Q: What does ML-HSE06 give for Cl on O's site in Ca4LaO(BO3)3 in Cm (remark: further charges may be stable)?
A: The transition level above valence band (0/-1) is 5.44 eV.